# ML estimates for possibly hypothetical materials

## CrTeS3 in No. 148, temperature: 300 K
ML-r2SCAN+rVV10 results
median speed (heat carriers): 2.42 km/s

## CoTeS in No. 31
ML-r2SCAN results
lead of parallel spins over the best other order: 34 meV per magnetic atom